Estimates for ideal, clean interfaces

a hexagonal Ti(0001)/tetragonal Sn(100) junction was studied in ML-estimated r²SCAN+rVV10, where its separation work equals 2.99 J m⁻². Sc(0001) on YAlO3(100) (orthorhombic perovskite structure) was studied in ML-estimated r²SCAN+rVV10 (remark: this method failed a lab check: a work of adhesion's change between two substrates), where its ideal work of separation (W_sep) equals 2.26 J m⁻². Within ML-estimated r²SCAN+rVV10, a tetragonal BaNb7O9(001)/sodalite-type Ca4Al6O13(100) junction (remark: this method failed a lab check: work of separation) is found to have a separation work of 1.83 J m⁻². Within ML-estimated r²SCAN+rVV10, a cubic Ir(111)/tetragonal SrCu2O2(100) junction (remark: this method failed a lab check: work of separation) is found to have a separation work of 1.98 J m⁻². Within ML-estimated r²SCAN+rVV10, an orthorhombic Ni2Ge(001)/rhombohedral NaRhO2(10-14) junction (remark: this method failed a lab check: work of separation) is found to have a separation work of 2.07 J m⁻². a tetragonal CuAl2(110)/zinc-blende ZnTe(110) junction was studied in ML-estimated r²SCAN+rVV10 (remark: this method failed a lab check: work of separation), where its separation work equals 0.81 J m⁻². Within ML-estimated r²SCAN+rVV10, Mo(110) on InTaO4(010) (wolframite structure) (remark: this method failed a lab check: a work of adhesion's change between two substrates) is found to have an ideal work of separation (W_sep) of 2.37 J m⁻². the rhombohedral perovskite-type LaAlO3(10−10)/Ni(111) interface was studied in ML-estimated r²SCAN+rVV10 (remark: this method failed a lab check: a work of adhesion's change between two substrates), where its ideal work of separation (W_sep) equals 1.34 J m⁻².